Values estimated by a neural network for materials that may not exist.

When ScPdAg$_2$ (Pmmn, No. 59) is calculated with ML-DFT (r2SCAN), the K$_0$ is 116 GPa.
When Co on Ta's site in Ba4Ta2O9 (P63/m) is calculated with ML-r2SCAN with HSE06 band edges (remark: further charges may be stable), the (+/0) CTL above the VBM is 1.13 eV.
We ran ML-DFT (r2SCAN) on La$_2$Y$_6$Sc$_4$Sn$_9$ (C2/m, No. 12) and found that its estimated energy band gap is 0.00 eV.
When the (21$\bar{3}$0) surface plane of Sb$_2$SiSe$_7$ (P31m, No. 157) is calculated with ML-DFT (r2SCAN), the surface energy per unit area is 0.13 J/m².
We ran ML-r2SCAN+rVV10 with HSE06 band edges on a ZnSnSb$_2$(110)/tetragonal HfO$_2$(100) junction and found that its valence band offset (ZnSnSb$_2$ relative to HfO$_2$) is 3.94 eV.
When $\mathrm{Vac_{B}}^{0}$ in VB (Cmcm, No. 63) (B-rich limit) is calculated with ML-DFT (r2SCAN), the energy of formation is 3.39 eV.
We ran ML-r2SCAN with HSE06 band edges on Zr2Ag on Si(110), with segregated In (remark: this method failed a lab check) and found that its n-type barrier height is 0.39 eV.
We ran ML-DFT (r2SCAN) on amorphous Si$_{0.83}$Zr$_{0.17}$O$_{1.15}$N$_{0.567}$ (remark: a learned potential made the glass) and found that its static relative permittivity is 7.42.